Calculated results with some random noise added

[approximate hybrid DFT (HSE06)] monoclinic HfO2 (P21/c), S on O's site next to interstitial F (remark: S_O–F_i can rearrange into a lower defect; F_i can rearrange into a lower defect): E_bind for Fermi energy at the conduction band edge (energy cost of separating the pair) = 0.54 eV
[approximate hybrid DFT (HSE06)] wurtzite AlN (#186), complex formed by a Si substitutional on Al and a Ti substitutional on Al: E(1+/0) - E_VBM = 4.33 eV